Estimates for ideal, clean interfaces

| crystal | method | remark | W_sep [J m-2] |
|---|---|---|---|
| tetragonal Zr3Te (110)/cubic gold (110) interface | ML-r2SCAN+rVV10 | - | 4.4 |
| hexagonal manganese arsenide (10-10)/cubic molybdenum (100) interface | ML-r2SCAN+rVV10 | - | 3.3 |
| Pm-3m BaMoO3(100) on P42/mnm GeO2(100) | ML-r2SCAN+rVV10 | this method failed a lab check: work of separation | 1.6 |
| tetragonal V3B2 (110)/orthorhombic iron monoboride (110) interface | ML-r2SCAN+rVV10 | - | 5.1 |
| yttrium disilicate (111) covered by lanthanum (111) | ML-r2SCAN+rVV10 | this method failed a lab check: a work of adhesion's change between two substrates | 1.3 |
| Fm-3m CoSi2(111) on Fm-3m Rb2Te(111) | ML-r2SCAN+rVV10 | this method failed a lab check: work of separation | 0.5 |
| orthorhombic magnesium silicon nitride (100)/orthorhombic potassium peroxide (010) interface | ML-r2SCAN+rVV10 | - | 0.7 |
| trigonal platinum ditelluride (0001)/trigonal CaO2H2 (0001) interface | ML-r2SCAN+rVV10 | this method failed a lab check: work of separation | 0.2 |
| Pnma Sb2Se3(100) on P63mc PbI2(0001) | ML-r2SCAN+rVV10 | - | 0.2 |
| P63/mmc AgAlO2(10-10) on Pm-3m CsBr(110) | ML-r2SCAN+rVV10 | - | 0.5 |
| Pm-3m LuPd(111) on I4/mcm Ni2B(110) | ML-r2SCAN+rVV10 | - | 3.8 |
| tetragonal NbIr (110)/tetragonal molybdenum dioxide (100) interface | ML-r2SCAN+rVV10 | - | 2.9 |